Rough figures, taken from calculations and perturbed at random

Compound	Symmetry	Case	Functional	(4+/2+) defect level above the top of the valence band [eV]
o-hafnium oxide	Pca21	N dopant on an O site neighboring a F dopant on an O site	approximate HSE06	0.96